According to ML-r²SCAN, Zr4Cu2S [C2/m] has an unscreened plasma frequency of 3.18 eV.

At the ML-r2SCAN+rVV10 level, InZnMg2Sb3 [Cmmm, #65] shows a ΔHf of -0.17 eV per atom.

According to ML-r2SCAN+rVV10 with HSE06 band edges, F-43m ErAuSn(110) on Fd-3m Si(110), fit 2 (remark: 4f levels left out) has a valence band offset (film relative to the substrate) of 0.57 eV.

According to ML-r²SCAN, Gd3GeB2F17 [C2/c, #15] has a hole mass of 15.9 m0.

According to ML-r²SCAN, Ga2Zn2Ca [I4/mmm, #139] has a ΔHf of -0.41 eV per atom.

At the ML-r2SCAN+rVV10 level, the Ni(001)–CaTiO3(001) (orthorhombic perovskite type) interface (remark: this method failed a lab check) shows an ideal work of separation of 1.58 J/m².

At the ML-r2SCAN+rVV10 with HSE06 band edges level, I-42d AgInTe2(110) on I-42d CuInS2(101), fit 2 shows a valence band offset (film relative to the substrate) of 0.31 eV.

At the ML-r2SCAN+rVV10 level, Fm-3m Au(111) deposited on Fm-3m VH2(110) (remark: this method failed a lab check) shows an ideal work of separation of 2.25 J/m².

According to ML-r2SCAN+rVV10, amorphous Sn46Te34Sb20 oxide (remark: a learned potential made the glass) has a mass per unit volume of 5.96 g/cc.

At the ML-r²SCAN level, the (211) surface of SnGe2PdO5 [P4/mbm] (from the bulk band edges) shows a valence band maximum below the vacuum level of 5.60 eV.

At the ML-r²SCAN level, AlZnAsSe [Fmmm, #69] shows a high-frequency dielectric constant ε∞ of 7.31.

At the ML-r2SCAN+U level, NiKO2 [C2/m, #12] shows a ΔHf of -1.26 eV per atom.

According to ML-r²SCAN, Pd2TiZr [P21/m, #11] has a bulk elastic modulus of 149 GPa.

At the ML-r²SCAN level, Be4B deposited on Ge(100) shows an interfacial energy σ of 1.40 J/m².

According to ML-r²SCAN, CoSi2 deposited on CdS(10-10) has an interfacial energy σ of 1.63 J/m².

At the ML-r2SCAN+U level, NbLaMnO6 [P42nm, #102] (temperature: 300 K) shows an isotopically pure lattice thermal conductivity of 4.6 W/m·K.